Compound  Functional  Remark  Mean bond length [Å]
non-crystalline SnAsSe (atomic ratio Sn:As:Se = 6:46:48)  ML-r2SCAN+rVV10  a learned potential made the glass  2.486